Estimated by a model fitted to DFT

Compound, Functional, Remark, Interfacial work of separation [J m⁻²]
P6/mmm NbB2(0001) on P4/nmm WO3(001), ML-predicted r2SCAN+rVV10, this method failed a lab check: work of separation, 2.4
cubic NbIr3(100)/hexagonal Mg(0001) interface, ML-predicted r2SCAN+rVV10, -, 3.87
trigonal SrMg2Sb2(0001)/cubic SrCl2(111) interface, ML-predicted r2SCAN+rVV10, -, 0.67
P4/mmm MnPt(110) on Cmcm DyCl3(001), ML-predicted r2SCAN+rVV10, this method failed a lab check: work of separation, 0.66